Estimated by a model fitted to DFT

[ML-predicted HSE06] 4H-SiC, vacant Si site directly beside one Ni atom in place of a host C atom (remark: shallow levels aren't counted): -1/-2 thermodynamic level below the CBM = 0.79 eV